These calculated values have been blurred a little, so none is exact.

If you need the binding energy E_b (positive if bound) for neutral defects for a vacancy–F defect pair (VO–FO) in alpha-aluminum oxide, approximate HSE06 gives 1.52 eV.
Applied to an Y–Ta defect pair (YHf–TaHf) in HZO (Pc, an ordered alloy), approximate PBE0 gives the acceptor level (-1/0) above E_v as 5.7 eV.
Note that the approximate r2SCAN activation barrier for 3D migration (upper bound) for Ta-vacancy-assisted migration of Ta-site Mn in tantalum mononitride (P-6m2, WC-type) is 4.1 eV.
The approximate r2SCAN data give the ΔG_seg at grain boundaries for Ca solute in Ru at 600 K as about -0.9 eV.
Our approximate HSE06 estimate of the binding energy E_b (positive if bound) for neutral defects for B on Si's site next to Be on Si's site in 4H-SiC (P63mc) is 0.99 eV.
For a complex of vanadium replacing Si and As replacing Si in 4H-silicon carbide (P63mc), the binding energy E_b (positive if bound) for E_F at the VBM at the approximate HSE06 level of theory is -0.09 eV.
Within the approximate PBE0 approximation, the binding energy E_b (positive if bound) for N_O^{+1} + Zn_Ga^{-1} ⇌ (N_O–Zn_Ga)^{0} for a Zn–N defect pair (ZnGa–NO) in beta-gallium(III) oxide (C2/m) takes the value about 0.81 eV.
Going by approximate HSE06 with spin–orbit coupling, the valence band offset E_v(Hg0.0625Zn0.9375Se0.375Te0.625) − E_v(MgSe) for the Hg0.0625Zn0.9375Se0.375Te0.625–MgSe heterointerface, pseudomorphic on MgSe(001) should be 1.56 eV.
For a system consisting of a Ta–N defect pair (TaHf–NO) in polar orthorhombic hafnia (Pca21), the approximate HSE06 acceptor level (-1/0) above E_v is 5.24 eV.
As for C solute in Ag at 750 K, the ΔG_seg at grain boundaries with approximate r2SCAN comes out at about 0.0 eV.
For a crystalline HfAlC2/Al2O3 gate stack, with 7 interfacial O atoms per nm² (remark: a learned potential made the glass), the unrelaxed interfacial separation energy per unit area at the approximate r2SCAN level of theory is about 2.74 J m⁻².
This section concerns Nb-vacancy-assisted migration of Nb-site Al in niobium metal (Im-3m, bcc), whose vacancy formation energy (VFE) in approximate r2SCAN is about 2.7 eV.
The entry for a vacancy–Si defect pair (VO–SiLa) in hexagonal lanthana records the approximate HSE06 transition level (-1/+1) below E_c as 0.4 eV.
